Approximate values: calculated results with some random noise added.

In the case of N on O's site next to interstitial Cu in alpha-Al2O3 (R-3c), the metastable (+4/+3) defect level above the top of the valence band from approximate hybrid DFT (HSE06) is -0.7 eV.
For a Li dopant on a Zn site adjacent to a S dopant on an O site (Li_{Zn}–S_{O}) in zincite (zinc oxide), we find the approximate DFT (r2SCAN) lowest energy found relative to the nearest-neighbour configuration for defects 3.23 Å apart in charge state -1 to be 0.20 eV.
Note that the approximate DFT (r2SCAN) E_seg,min for vanadium dissolved in Ru at 800 K is about -0.10 eV.
Property: E_bind (positive means attraction) for neutral pair from neutral constituents; system: a substitutional Ga impurity adjacent to a substitutional Zn impurity (Ga_{Si}–Zn_{Si}) in diamond cubic silicon; approximate hybrid DFT (HSE06) value: about 0.7 eV.
When Ag dissolved in Co at 900 K is treated with approximate DFT (r2SCAN), the E_seg,min is about -1.2 eV.
At the approximate r2SCAN+rVV10 with HSE06 band edges level, the Ev(SnS) - Ev(WSe₂) for a bilayer with WSe₂ on top of SnS (remark: this method failed a lab check: barrier for holes) is about -0.01 eV.
Method: approximate r2SCAN (VASP, relaxed); property: E_seg (bulk → site); structure: As for Si in plane 4 (site 1, with 4 Si as neighbours) at a contact of amorphous Ti0.50Si0.50 on Si, wide sample 5; value: about -0.17 eV.
The approximate r2SCAN+rVV10 with HSE06 band edges data give the Ec(InGa₃N₄) - Ec(AlP) for a film of InGa₃N₄(010) (Cm) [wurtzite (11-20)] on AlP(100) (F-43m) as -0.9 eV.
Based on approximate hybrid DFT (HSE06), the E_bind (positive means attraction) for neutral pair from neutral constituents for a substitutional Sb impurity adjacent to a substitutional Sn impurity (Sb_{Ge}–Sn_{Ge}) in diamond-cubic germanium (Fd-3m, no. 227) is estimated at about 0.0 eV.
The approximate r2SCAN+rVV10 with HSE06 band edges Ev(ZrO₂) - Ev(HfO₂) for a film of ZrO₂(001) (P4₂/nmc) on HfO₂(100) (Pca2₁) is about 0.52 eV.
In this work, the shift in the Schottky barrier for electrons for B for Si in plane 5 (site 3, with 4 Si as neighbours) at a contact of amorphous Ti0.50Si0.50 on Si, sample 6 at the approximate HSE06 with spin–orbit coupling level is about 1.09 eV.
At the approximate HSE06 with spin–orbit coupling level, the Ev(Al₀.₃₇₅Ga₀.₆₂₅As₀.₉₃₇₅P₀.₀₆₂₅) - Ev(AlAs) for the Al₀.₃₇₅Ga₀.₆₂₅As₀.₉₃₇₅P₀.₀₆₂₅/AlAs interface on a (001) GaAs substrate is 0.2 eV.
Result for B on Si's site next to interstitial Li in α-quartz SiO2 (P3221), approximate hybrid DFT (HSE06) level, (+1/0) defect level below the bottom of the conduction band: 7.33 eV.
Q: What is the approximate hybrid DFT (HSE06) segregation energy from bulk Ge for the Si₀.₅Ge₀.₅/Ge(001) heterojunction with an interfacial Ge or Si atom replaced by In (sheet concentration of 1.55×10¹⁴ atoms/cm²) (remark: the alloy is an ordered stand-in)? A: 0.1 eV.
